{"compound": "(213̄1) TaCrSiW₃N₈ surface", "space_group": "P6̄2m", "method": "ML-r²SCAN", "surface energy per unit area [J/m²]": 2.23}
{"compound": "YCuGe₄PPd₄Au", "space_group": "P3̄m1", "method": "ML-r²SCAN", "predicted Eg [eV]": 0.00}
{"compound": "La2ZrAs3", "space_group": "Pnma", "system": "(010) surface", "method": "ML-r²SCAN", "surface energy per unit area [J/m²]": 0.74}
{"compound": "BaCa₅Te₆ (barium calcium telluride)", "space_group": "C2/m", "system": "Baᵢ, in the growth environment that most promotes this defect", "method": "ML-r2SCAN+rVV10 with HSE06 band edges", "remark": "further charges may be stable", "defect formation energy E^f for a mid-gap Fermi level [eV]": 3.10}
{"compound": "1L-WSi₂N₄ on a Co (0001) electrode", "method": "ML-r2SCAN+rVV10 with HSE06 band edges", "remark": "this method failed a lab check", "n-SBH [eV]": 1.01}
{"compound": "ordered Ge₀.₇₅Si₀.₂₅O₂", "space_group": "P3₂21", "system": "Cl_O, in the growth environment that most promotes this defect", "method": "ML-r2SCAN with HSE06 band edges", "remark": "further charges may be stable", "defect formation energy E^f for a mid-gap Fermi level [eV]": 1.04}
{"compound": "hexagonal Ti (0001) contact on cubic Li₃NbO₄ (110)", "method": "ML-r2SCAN+rVV10 with HSE06 band edges", "remark": "this method failed a lab check", "n-SBH [eV]": 0.66}
{"compound": "Ca₂NiRhGe₄ (calcium nickel rhodium germanide)", "space_group": "Amm2", "method": "ML-r²SCAN", "B0 [GPa]": 84}
{"compound": "SrSnO₃/Ba₀.₅Pb₀.₅Sn₀.₂₅Ti₀.₇₅O₃ (substrate: PrScO₃(001))", "method": "an ML model of a dielectric-dependent hybrid + SOC", "remark": "this method failed a lab check", "conduction band offset of Ba₀.₅Pb₀.₅Sn₀.₂₅Ti₀.₇₅O₃ with respect to SrSnO₃ [eV]": -0.32}
{"compound": "LaMg4Ge2", "space_group": "P42/mnm", "system": "(301) surface", "method": "ML-RPBE", "E_ads(H) from RPBE [eV]": -0.50}
{"compound": "BaMg2P2", "space_group": "P-3m1", "system": "Li on Mg's site", "method": "ML-r2SCAN+rVV10 with HSE06 band edges", "remark": "further charges may be stable", "transition level ε(-/0) measured from the VBM [eV]": 0.16}
{"compound": "Ag (111)–InTaO₄ (1̄11) interface", "method": "ML-r2SCAN+rVV10 with HSE06 band edges", "n-SBH [eV]": 2.15}
{"compound": "Ca2MgPo3O9", "space_group": "P21", "system": "(10-1) surface, from the bulk band edges", "method": "ML-HSE06", "IP [eV]": 6.25}
{"compound": "Li2O2", "space_group": "C2/m", "system": "C on O's site", "method": "ML-r2SCAN with HSE06 band edges", "remark": "further charges may be stable", "transition level ε(-/0) measured from the VBM [eV]": 4.13}
{"compound": "Nd2Nb5Bi3O20", "space_group": "Cmc21", "system": "(110) surface", "method": "ML-r²SCAN", "remark": "4f levels left out", "IP [eV]": 6.49}
{"compound": "a-Si₀.₇₄La₀.₂Hf₀.₀₆O₁.₉", "method": "ML-r2SCAN+rVV10", "remark": "a learned potential made the glass", "ΔE_form [eV atom⁻¹]": -3.19}
{"compound": "AlAsSb (Sb fraction 0.5625)/InGaSb (In fraction 0.375) (substrate: In₀.₅Al₀.₅As₀.₆₂₅Sb₀.₃₇₅(001))", "method": "ML-HSE06 + SOC", "remark": "this method failed a lab check", "valence band offset of AlAs₀.₄₃₇₅Sb₀.₅₆₂₅ with respect to In₀.₃₇₅Ga₀.₆₂₅Sb [eV]": -0.81}
{"compound": "Cu₂ZnPtO₄ (copper zinc platinum oxide)", "space_group": "Cmmm", "method": "ML-r²SCAN", "hole mass [m0]": 1.62}
{"compound": "InAs/AlGaSb (Al fraction 0.75) (substrate: InP(001))", "method": "ML-HSE06 + SOC", "remark": "this method failed a lab check", "valence band offset of InAs with respect to Al₀.₇₅Ga₀.₂₅Sb [eV]": -0.42}
{"compound": "Ag with F in solid solution (600 K)", "method": "ML-r²SCAN", "free energy of grain boundary segregation [eV]": -0.61}
{"compound": "KRbPb₂F₁₀ (potassium rubidium lead fluoride)", "space_group": "C2/c", "method": "ML-GW (G₀W₀@HSE06)", "predicted Eg [eV]": 7.58}
{"compound": "F-43m GaN(110) on Cc Cu2SiSe3(010)", "method": "ML-r2SCAN+rVV10 with HSE06 band edges", "valence band offset of GaN with respect to Cu₂SiSe₃ [eV]": -1.80}
{"compound": "ZnGaON", "space_group": "Pca21", "system": "Mg on Ga's site", "method": "ML-HSE06", "remark": "further charges may be stable", "transition level ε(-/0) measured from the VBM [eV]": 0.56}
{"compound": "intermetallic La₂NiAg₁₃Sn₉", "space_group": "C2", "method": "ML-r2SCAN, quasi-harmonic to first order", "mean linear thermal expansion coefficient at 300 K from r2SCAN [ppm/°C]": 18.6}